compound & symmetry & theory & valence-band hole effective mass [m₀] \\
\hline
orthorhombic PtFr$_2$Se$_2$ & Immm, No. 71 & ML-r²SCAN+rVV10 & 1.1 \\
NaSm9Sb12Au10 & P-1 & ML-r2SCAN meta-GGA & 0.7 \\
SrIn4S7 & Pmn21 & ML-r²SCAN+rVV10 & 1.9 \\
monoclinic CoMn$_2$Sb$_2$Br$_8$F$_3$ & P2$_1$/c, No. 14 & ML-r²SCAN+U & 4 \\
BeTl2H9C14Cl7 & C2/m & ML-r²SCAN+rVV10 & 1.2 \\
triclinic NbBa$_3$O$_6$ & P1, No. 1 & ML-r2SCAN meta-GGA & 7 \\
monoclinic C$_4$H$_8$ClNO$_2$S & P2$_1$/c, No. 14 & ML-r²SCAN+rVV10 & 9 \\
trigonal BiTlPaCs$_3$Se$_6$ & P$\bar{3}$, No. 147 & ML-r²SCAN+rVV10 & 1.0 \\
rhombohedral Hg$_5$K$_5$Cs$_2$Fr$_3$F$_{20}$ & R3m, No. 160 & ML-r2SCAN meta-GGA & 2.3 \\
HgZnSe2 & Pmn21 & ML-r²SCAN+rVV10 & 0.6 \\
tetragonal Os$_2$BaRb$_2$O$_7$ & I4/mmm, No. 139 & ML-r2SCAN meta-GGA & 2.6 \\
tetragonal YbCa$_2$AsCl$_3$ & P4/mmm, No. 123 & ML-r²SCAN+rVV10 & 21 \\